The numbers that follow are not calculations or measurements: all are machine-learned estimates of what the specified method would give. Some random noise has been added.

The estimated r2SCAN value of the relaxed work of separation for Au(001) bonded to MgGa2O4(001) (spinel structure) with a sheet density of 4.3e14 O atoms per cm² in between (remark: not checked against measurements) is 0.42 J/m2.
In the estimated r2SCAN description of the Pd(001)/baddeleyite-type HfO2(111) interface after the addition of 5.1 atoms of F per square nanometre (remark: not checked against measurements), the relaxed work of separation (impurity left on the energetically preferred surface) is 1.11 J/m².
Estimated r2SCAN+rVV10 puts the separation energy per unit area (after relaxation, impurity kept on the side that minimizes the energy) for Ta(110) on MoSi-ended A15-type Mo3Si(001) with O impurities at 3.2e14 cm⁻² where the two meet (remark: this method has passed no lab check, and failed one on pairs that react) at 3.4 J/m2.
For NiAl(110)/MoSi2(001) (molybdenum disilicide structure) with 3.3 atoms of S per square nanometre between film and substrate (remark: this method has passed no lab check, and failed one on pairs that react), the estimated r2SCAN+rVV10 work of separation (relaxed, with the impurity staying on whichever surface gives the lower energy) is 1.47 J/m².
